Estimated by a model fitted to DFT

## tetragonal SrTiO3 (I4/mcm), K on Sr's site next to Y on Ti's site
estimated HSE results
binding energy (positive if they attract) (Fermi level at mid-gap): -0.25 eV

## α-alumina (No. 167), (Mn_{Al} + W_{Al}) complex
surrogate HSE results
binding energy (positive if they attract) (Mn_Al(0) + W_Al(+2) → Mn_Al–W_Al(+2)): 0.76 eV

## silicon carbide (SiC) (No. 186), diffusion of Si-site As via Si vacancies, 4H, 2+ charge state
ML-predicted r²SCAN results
migration barrier: 6.02 eV

## cuprite cuprous oxide, (Al_{Cu} + V_{Cu}) complex
ML-predicted HSE results
binding energy (positive if they attract) (Al_Cu(+2) + v_Cu(-1) → Al_Cu–v_Cu(+1)): 1.6 eV